Values estimated by a neural network for real and hypothetical materials.

crystal & functional & remark & work of separation W$_{sep}$ [J m⁻²] \\
\hline
Fm-3m Pd(111) on I-42d AgGaTe2(101) & ML-r2SCAN+rVV10 & this method failed a lab check & 2.1 \\
C2/m NbAs2(001) on Fm-3m Li3Sb(100) & ML-r2SCAN+rVV10 & this method failed a lab check & 1.5 \\
C2/m SrBi$_2$O$_4$ (100)/I4/mmm ZrAl$_3$ (101) interface & ML-r2SCAN+rVV10 & this method failed a lab check & 1.2 \\
Fm$\bar{3}$m HfN (100)/P3$_2$21 SiO$_2$ (10$\bar{1}$0) interface & ML-r2SCAN+rVV10 & this method failed a lab check & 2.9 \\